Values estimated by a neural network for known or invented materials (not first-principles results):

Calculations on Ba vacancy in BaMg2As2 [P-3m1] with ML-HSE06 (remark: further charges may be stable) yield a (0/-) level relative to the valence band maximum of 0.09 eV.